Within ML-r2SCAN+rVV10, tetragonal CrO2 (110) with a hexagonal Cd (0001) overlayer (remark: this method failed a lab check) is found to have an ideal work of separation of 1.6 J m⁻².
La3Zn3Ge2SbO14 (#150) was studied in ML-DFT-r2SCAN, where its average lattice thermal conductivity κ_L at 300 K without isotope scattering (Boltzmann transport equation, r2SCAN) equals 1.1 W/(m K).
The (10-10) surface of AlF3 (R-3c) was studied in ML-DFT-r2SCAN, where its ionization potential (IP) equals 10.1 eV.
Within ML-r2SCAN+rVV10 with HSE06 band edges, a substitutional potassium impurity at the barium site in BaBe2As2 (#164) (growth conditions giving the lowest defect formation energy) (remark: further charges may be stable) is found to have a defect formation energy E^f for a mid-gap Fermi level of -0.3 eV.
ScB2 on 6H-SiC(000-1) was studied in ML-r2SCAN with HSE06 band edges (remark: this method failed a lab check), where its n-type Schottky barrier height equals 0.5 eV.
Within ML-r2SCAN+U, CaMn4O8 (#2) is found to have a m_e* of 2.1 m_0.
a-As51Te33Si16 was studied in ML-r2SCAN+rVV10 (remark: a learned potential made the glass), where its E equals 23 GPa.
Within ML-HSE06 with spin-orbit coupling where it matters, averaged at 300 K, over all directions, BaZr4N6 (#63) is found to have a HSE06 mean hole effective mass m_h* of 1.4 m_0.